# Properties predicted by machine learning (not simulated directly)

Pt3Sn(111) on MgAl2O4(001) (spinel structure) by ML-r2SCAN+rVV10 (remark: this method failed a lab check) => work of interfacial separation per unit area 0.76 J/m²
hexagonal Mg(0001)/monoclinic Bi2O3(10-1) junction by ML-r2SCAN+rVV10 (remark: this method failed a lab check) => interface separation energy 1.32 J/m²